Estimates, from a fitted model

Columns: ML-estimated high-frequency dielectric constant; ML-estimated volume per atom [Å³]
MnPtSe3, 14.8 20
BrF, 3.67 22
Ir2Se3, 16.9 18.2
CaGd2O4, 4.16 14.4
P0.6Re0.4O3, 3.64 13.4
Ge0.04W0.96Se2, 12.2 20
Ga0.6Co0.4F3, 2.33 11.9
CoTlRbCl4, 3.06 30
Cd2Si, 17.5 22
Ge2Cr, 30.7 14.4
NbLiSiO5, 3.68 11.6
As2PdS6, 9.3 21
Zn3TeSe2, 6.5 24
Mg0.3Nb1.7Pb1.83O6.39, 5.7 13.9
NiP2S6, 6.5 21
MnBi0.03Sb1.97Te4, 30.3 30
C2/m Br3Rh, 6.0 26
ScBr3, 3.78 30
AgP3Se2O12, 3.18 13.3
AlPt2F11, 2.67 12.2
PbSm2O4, 4.92 16.4
Mo7AuO12, 7.7 11.4
Bi2Cd2Ca, 16.9 30
Eu2S3, 7.9 22